compound & method & density [g/cm³] \\
\hline
amorphous MgLaON (30.3 at.% Mg, 16.3 at.% La, 50.7 at.% O and 2.7 at.% N) & an ML model of a learned potential & 4.5 \\
amorphous tantalum aluminum silicon yttrium oxide (Ta$_{0.33}$Al$_{0.27}$Si$_{0.26}$Y$_{0.14}$O$_{1.96}$) & an ML model of a learned potential & 4.7 \\
amorphous titanium lanthanum silicon oxide (Ti$_{0.43}$La$_{0.37}$Si$_{0.2}$O$_{1.815}$) & an ML model of a learned potential & 4.8 \\
amorphous Se-Ge-As (27 at.% Ge and 21 at.% As, balance Se) & an ML model of a learned potential & 4.3 \\
amorphous aluminum silicon lanthanum oxide (Al$_{0.66}$Si$_{0.22}$La$_{0.12}$O$_{1.61}$) & an ML model of a learned potential & 3.3 \\
amorphous Ti38Sb33Sc29 oxide & an ML model of a learned potential & 4.3 \\
amorphous N52Al48 oxynitride with 36% N & an ML model of a learned potential & 3.3 \\
amorphous As-Se-Te-Ge (26 at.% Se, 24 at.% Te and 10 at.% Ge, balance As) & an ML model of a learned potential & 4.7 \\
amorphous As24Ge18Si16Se42 & an ML model of a learned potential & 4.0 \\
amorphous Si72Sc21Y7 oxide & an ML model of a learned potential & 2.6 \\
amorphous aluminum silicon lanthanum oxide (Al$_{0.66}$Si$_{0.23}$La$_{0.11}$O$_{1.615}$) & an ML model of a learned potential & 3.2 \\
amorphous SiMgLaON (18.7 at.% Si, 16.6 at.% Mg, 6.2 at.% La, 49.2 at.% O and 9.4 at.% N) & an ML model of a learned potential & 3.5 \\
amorphous S-As-Se (38 at.% As and 22 at.% Se, balance S) & an ML model of a learned potential & 3.4 \\
amorphous GeLaON (32.5 at.% Ge, 3.6 at.% La, 51.1 at.% O and 12.8 at.% N) & an ML model of a learned potential & 4.1 \\
amorphous magnesium silicon aluminum oxide (Mg$_{0.42}$Si$_{0.42}$Al$_{0.16}$O$_{1.5}$) & an ML model of a learned potential & 2.6 \\
amorphous Si9Ga20Ge17Se27Te27 & an ML model of a learned potential & 4.7 \\
amorphous S-Ge-Si (25 at.% Ge and 11 at.% Si, balance S) & an ML model of a learned potential & 2.4 \\
amorphous Sb35Te15Se50 & an ML model of a learned potential & 5.3 \\
amorphous Ge-Ta-Y-O (cation ratio Ge:Ta:Y = 86:11:3) & an ML model of a learned potential & 3.7 \\
amorphous S57Ti36Y7 oxide & an ML model of a learned potential & 3.4 \\
amorphous Sb66As34 & an ML model of a learned potential & 5.7 \\
amorphous TaAlON (19.6 at.% Ta, 13.6 at.% Al, 61.4 at.% O and 5.3 at.% N) & an ML model of a learned potential & 5.8 \\
amorphous SiGaSrON (21 at.% Si, 15.1 at.% Ga, 2.7 at.% Sr, 49 at.% O and 12.2 at.% N) & an ML model of a learned potential & 3.3 \\
amorphous Al53Si47 oxynitride with 29% N & an ML model of a learned potential & 2.8 \\
amorphous Te-Si-Ge-In (12 at.% Si, 8 at.% Ge and 6 at.% In, balance Te) & an ML model of a learned potential & 5.1 \\
amorphous SiTiON (34 at.% Si, 1.8 at.% Ti, 49.4 at.% O and 14.8 at.% N) & an ML model of a learned potential & 2.5 \\
amorphous S-Sb-Ga-Se (18 at.% Sb, 17 at.% Ga and 10 at.% Se, balance S) & an ML model of a learned potential & 3.9 \\
amorphous SiSrAlON (27.2 at.% Si, 10.7 at.% Sr, 3.3 at.% Al, 35.8 at.% O and 22.9 at.% N) & an ML model of a learned potential & 3.2 \\
amorphous Si44Al30Y26 oxynitride with 10% N & an ML model of a learned potential & 3.3 \\
amorphous Se-S-As-Ga (31 at.% S, 20 at.% As and 12 at.% Ga, balance Se) & an ML model of a learned potential & 3.8 \\
amorphous Ge17Si14As11Se37Sb21 & an ML model of a learned potential & 4.5 \\
amorphous Ga69La31 oxynitride with 8% N & an ML model of a learned potential & 5.0 \\